About these data: all values are estimated by a machine-learned model of the named method and are neither calculated nor measured. Some random noise has been added.

The estimated HSE06 result for the binding energy (positive if they attract) (between neutral defects) of Zr incorporated on the Zn sublattice next to Se incorporated on the S sublattice (Zr_Zn–Se_S) in zinc blende SZn (No. 216) is about 0.5 eV.
For Sn(100) bonded to LiNbO3(11-20) with H at a dose of 1.2e15 cm^-2 in between (remark: not checked against measurements), estimated r2SCAN gives the work of separation (relaxed, with the impurity staying on whichever surface gives the lower energy) as 0.0 J/m2.
For the S–W complex (S_i–W_i) in o-HfO2 (Pca2_1, orthorhombic), we find the estimated HSE06 pairing energy for neutral defects (positive = bound) to be 4.19 eV.
We report the estimated r2SCAN minimum segregation energy (interface minus semiconductor interior, at the most favourable site) for one B atom in an interstitial position at the Si(100) face beneath a layer of YB2 (remark: an idealized interface) as about -4.12 eV.
The estimated r2SCAN data give the interface segregation energy for the Bi-on-Ge substitution at the interface of In (body-centred tetragonal) on Ge(110) (remark: an idealized interface) as about -1.44 eV.
Estimated r²SCAN+rVV10 puts the relaxed work of separation (cost per unit area of detaching the film, with the impurity on the more favourable face) for Ag(111)/B-terminated HfB2(0001) with a sheet density of 8.4e14 H atoms per cm² between film and substrate (remark: this method has passed no lab check, and failed one on pairs that react) at about 1.26 J/m2.
Going by estimated HSE06, the binding energy (neutral defects, energy released on pairing) for the nickel-iron pair (Ni(Si)–Fe(i)) in zircon-type ZrSiO4 should be 5.4 eV.
For a defect pair of selenium replacing oxygen and carbon replacing lanthanum in rhombohedral lanthanum aluminum oxide (R-3c), we find the estimated HSE06 binding energy E_b (positive if bound) for neutral pair from neutral constituents to be about 1.7 eV.
